Surrogate-model predictions

[ML-predicted HSE06] bixbyite In2O3 (Ia-3), interstitial F next to interstitial Li: binding energy (positive if they attract) (Fermi level at the host's own trapped hole's level) = 0.13 eV
[ML-estimated HSE06] InGaZnO4 (IGZO) (P2/m), complex formed by a sodium atom occupying an indium lattice site and a gallium vacancy, an ordered alloy: binding energy (positive if they attract) (Na_In(-2) + v_Ga(0) → Na_In–v_Ga(-2)) = 0.47 eV
[estimated HSE06] monoclinic HfO2 (P21/c), In on Hf's site next to interstitial Be (remark: shallow levels aren't counted): transition level above valence band (+1/-1) = 4.62 eV
[ML-estimated HSE06] wurtzite GaN (P63mc), interstitial Li next to interstitial N (remark: shallow levels aren't counted): transition level above valence band (+1/0) = 1.72 eV
[ML-estimated HSE06] beta-gallium oxide (C2/m), complex formed by a molybdenum atom occupying a gallium lattice site and an oxygen vacancy: binding energy (positive if they attract) (Mo_Ga(+3) + v_O(+2) → Mo_Ga–v_O(+5)) = -1.85 eV
[surrogate HSE06] zinc blende cadmium telluride, complex formed by a boron atom occupying a cadmium lattice site and a titanium atom occupying a cadmium lattice site (remark: shallow levels aren't counted): transition level above valence band (+3/+2) = 0.55 eV
[estimated HSE06] sphalerite (zinc sulfide), complex formed by a gallium atom occupying a zinc lattice site and a silicon atom occupying a zinc lattice site: binding energy (positive if they attract) (Fermi level at the valence band's top) = -0.71 eV
[surrogate HSE06] sinoite (disilicon dinitride oxide), complex formed by an aluminum atom occupying a silicon lattice site and a fluorine atom occupying a nitrogen lattice site (remark: shallow levels aren't counted): transition level below conduction band (-1/-3) = 0.53 eV
[ML-estimated HSE06] quartz (silica) (P3_221), complex formed by a germanium atom occupying a silicon lattice site and a sodium atom occupying a silicon lattice site: binding energy (positive if they attract) (Ge_Si(0) + Na_Si(-1) → Ge_Si–Na_Si(-1)) = 0.49 eV
[ML-predicted HSE06] cubic gallium phosphide, complex formed by a tantalum atom occupying a gallium lattice site and a carbon interstitial defect: binding energy (positive if they attract) (Ta_Ga(0) + C_i(-2) → Ta_Ga–C_i(-2)) = 1.13 eV
[ML-estimated HSE06] CuAu-I ordered In0.5Ga0.5As, complex formed by a magnesium atom occupying a gallium lattice site and a hydrogen interstitial defect, an ordered alloy: binding energy (positive if they attract) (Mg_Ga(-1) + H_i(+1) → Mg_Ga–H_i(0)) = 0.56 eV
[estimated HSE06] 4H-silicon carbide (P6_3mc), complex formed by a carbon-on-silicon antisite defect and a tellurium atom occupying a silicon lattice site (remark: shallow levels aren't counted): transition level above valence band (+1/0) = 2.18 eV
[ML-r²SCAN] ZnSe (zinc selenide) (F-43m), V_Zn-mediated Cu_Zn diffusion, zinc-blende, q = -2: migration barrier = 1.27 eV
[surrogate HSE06] w-aluminum nitride, complex formed by a strontium atom occupying an aluminum lattice site and an yttrium atom occupying an aluminum lattice site: binding energy (positive if they attract) (Sr_Al(0) + Y_Al(0) → Sr_Al–Y_Al(0)) = 0.05 eV
[surrogate HSE06] rhombohedral perovskite lanthanum aluminate, complex formed by a calcium atom occupying an aluminum lattice site and a manganese interstitial defect: binding energy (positive if they attract) (between neutral defects) = 3.54 eV
[estimated HSE06] C (Fd-3m), B on C's site next to Si on C's site (remark: shallow levels aren't counted): transition level above valence band (+1/0) = 0.29 eV
[estimated r²SCAN] MgO (magnesium oxide) (Fm-3m), V_O-mediated As_O diffusion, rock-salt, q = -1: migration barrier = 4.78 eV
[ML-estimated HSE06] 2H-WSe2 (P63/mmc), Lu on W's site next to interstitial Cl (remark: shallow levels aren't counted): transition level above valence band (0/-1) = 0.41 eV
[ML-HSE06] ordered Hf0.5Zr0.5O2 (Pc), complex formed by an oxygen-on-hafnium antisite defect and an iron interstitial defect, an ordered alloy (remark: shallow levels aren't counted): transition level above valence band (-4/-5) = 5.35 eV
[surrogate r²SCAN] GaAs (gallium arsenide) (F-43m), V_As-mediated C_As diffusion, zinc-blende, q = 0: migration barrier = 2.55 eV
[ML-r²SCAN] InP (indium phosphide) (F-43m), V_P-mediated Ga_P diffusion, zinc-blende, q = -1: migration barrier = 2.27 eV
[ML-HSE06] HfSiO4 (I41/amd), Al on Hf's site next to interstitial F (remark: shallow levels aren't counted): transition level above valence band (-1/-2) = 2.47 eV
[ML-estimated HSE06] SnO (tin monoxide) (P4/nmm), interstitial manganese (Mn_i) diffusion, tetragonal, q = +3: migration barrier = 0.72 eV
[surrogate HSE06] β-Si3N4 (P63/m), Re on Si's site next to interstitial H: binding energy (positive if they attract) (Re_Si(+1) + H_i(-1) → Re_Si–H_i(0)) = 2.06 eV